Estimates, from a fitted model

Columns: ML-estimated volume per atom [Å³]; ML-estimated shear modulus [gigapascals]; ML-estimated θ_D [K]
HgGa4Sb4Se | 28.3 28 229
MnTlO4 | 13.22 29 280
NaGaP2H8F6 | 10.26 13 334
N2Se2O | 18.23 8 177
K2V2CdCoS8 (P-3m1, No. 164) | 24.1 12 223
Ca2NdTaSe6 | 25.1 28 234
AsO | 17.43 11 219
Ge2PH6Se4SN3 | 17.27 9 214
AgH6C5N2O4F | 10.28 7.9 267
Al2BeTe4 | 28.6 23 238
Ag4As2Cl3O9F7 | 15.17 9 180
Zn0.3Cd0.7Te | 31.7 16 176
CsZnB10H10 (Pbcm, No. 57) | 12.18 8 286
P21/c Na2MnTiC6N6O2 | 16.34 13 302
Nd0.6Sm0.4Si2Ni | 16.96 72 439
Ba0.01Sr0.99TiO3 | 11.89 110 513